# Properties predicted by machine learning for known or invented materials (not first-principles results)

When a film of Os(0001) on MgCl$_{2}$(0001) is calculated with ML-r2SCAN+rVV10 with HSE06 band edges (remark: this method failed a lab check), the electron barrier is 2.9 eV. When a film of Ta$_{3}$Al$_{2}$C(110) on perovskite CaSnO$_{3}$(001) is calculated with ML-r2SCAN+rVV10 with HSE06 band edges (remark: this method failed a lab check), the electron barrier is 0.2 eV. When Fm-3m Al(100) on Ibam SiSe2(010) is calculated with ML-r2SCAN+rVV10 with HSE06 band edges (remark: this method failed a lab check), the electron barrier is 0.5 eV. When a film of TiRu(100) on PbO(100) is calculated with ML-r2SCAN+rVV10 with HSE06 band edges (remark: this method failed a lab check), the electron barrier is 0.4 eV. We ran ML-r2SCAN+rVV10 with HSE06 band edges on a film of SrNb$_{4}$O$_{6}$(001) on BAs(100) (remark: this method failed a lab check) and found that its electron barrier is 1.5 eV. We ran ML-r2SCAN+rVV10 with HSE06 band edges on a film of TaB$_{2}$(0001) on MgSb$_{2}$O$_{6}$(101) (remark: this method failed a lab check) and found that its electron barrier is -0.1 eV. We ran ML-r2SCAN+rVV10 with HSE06 band edges on Cmcm TaB(010) on Im-3 IrAs3(100) (remark: this method failed a lab check) and found that its electron barrier is 1.0 eV. We ran ML-r2SCAN+rVV10 with HSE06 band edges on a film of LaZn(100) on Ca$_{3}$PN(100), lattice match 2 (remark: this method failed a lab check) and found that its electron barrier is 1.0 eV.